A fitted model's guesses for real and hypothetical materials.

crystal & space group & case & method & remark & result \\
\hline
In$_{0.5625}$Al$_{0.4375}$As–Al$_{0.875}$Ga$_{0.125}$As$_{0.75}$Sb$_{0.25}$ heterointerface, strained to GaSb (110) & - & - & ML-HSE06 + spin-orbit coupling & this method failed a lab check & conduction band step from In$_{0.5625}$Al$_{0.4375}$As to Al$_{0.875}$Ga$_{0.125}$As$_{0.75}$Sb$_{0.25}$ 0.5 eV \\
orthorhombic GaCl$_{2}$F & Immm & - & ML-r2SCAN meta-GGA & - & m$_{h}$ 1.8 m_0 \\
triclinic CsCaBrO$_{2}$ & P1 & - & ML-r2SCAN+rVV10 & - & m$_{h}$ 5 m_0 \\
Zr$_{3}$In/c-BN(001) stack & - & - & ML-r2SCAN meta-GGA & - & specific interface energy γ$_{i}$ 2.0 J m⁻² \\
(10-14)-oriented rhombohedral Ni$_{2}$Bi$_{3}$ surface & R-3c & - & ML-r2SCAN+rVV10 & - & surface formation energy 0.7 J m⁻² \\
Ca3WO6 & R-3 & Gd on Ca's site, in the growth that favours it most & ML-r2SCAN with HSE06 band edges & further charges may be stable & formation energy with the Fermi level at midgap -1.2 eV \\
I4/mmm Ca4As2O(001) on Amm2 KNbO3(100), fit 4 & - & - & ML-r2SCAN+rVV10 with HSE06 band edges & - & valence band step from KNbO$_{3}$ to Ca$_{4}$As$_{2}$O 3.3 eV \\
tetragonal Y$_{3}$PdAl$_{12}$ & P4/mmm & - & ML-r2SCAN meta-GGA & - & shear modulus of elasticity 62 GPa \\
(001)-oriented monoclinic Ni$_{4}$CuSn surface & C2/m & - & ML-r2SCAN meta-GGA & - & E$_{vac}$ − E$_{F}$ 4.6 eV \\
monoclinic Sc$_{4}$Sn$_{5}$GeO$_{14}$ & P2$_{1}$/c & diffusion of interstitial Sn, ion charge: 4, path: the easiest & ML-HSE06 on a learned potential's paths & - & migration barrier E$_{m}$ 0.7 eV \\
A-type Ce$_{2}$O$_{3}$ & - & - & ML-r2SCAN+U & - & E$_{form}$ -3.8 eV/atom \\
tetragonal PbPt$_{2}$Al$_{4}$O$_{11}$ & I4/mmm & temperature: 300 K & ML-r2SCAN meta-GGA & - & monoisotopic lattice thermal conductivity 7 W/m-K \\
SrS (100) grown on Tl2PtCl6 (100), lattice match 3 & - & - & ML-r2SCAN+rVV10 with HSE06 band edges & - & valence band step from Tl$_{2}$PtCl$_{6}$ to SrS 1.5 eV \\
Sn(100) contact to monolayer ZrS$_{3}$ & - & - & ML-r2SCAN+rVV10 with HSE06 band edges & this method failed a lab check & n-type SBH 0.1 eV \\
NaTaO2 & P-1 & temperature: 300 & ML-r2SCAN meta-GGA & - & average LTC at 300 K excluding isotope scattering, from r2SCAN Boltzmann transport calculations 18 W/m-K \\
monoclinic K$_{4}$As$_{2}$O$_{7}$ & C2/c & - & ML-DD-r2SCANH with spin-orbit coupling & - & predicted energy gap 8.0 eV \\